# Approximate values from a learned model for known or invented materials

We ran ML-r2SCAN+rVV10 on amorphous In46As33Zn13Y8 oxide (remark: a learned potential made the glass) and found that its density is 5.80 g/cm³.

When melt-quenched amorphous 77.3SiO2–22.7Ta2O5 (mol%) is calculated with ML-r2SCAN+rVV10 (remark: a learned potential made the glass), the density is 4.23 g/cm³.

We ran ML-r2SCAN+rVV10 on melt-quenched amorphous Ta6P6Se82Te6 (remark: a learned potential made the glass) and found that its density is 4.45 g/cm³.

When melt-quenched amorphous Zn23Te77 is calculated with ML-r2SCAN+rVV10 (remark: a learned potential made the glass), the density is 5.56 g/cm³.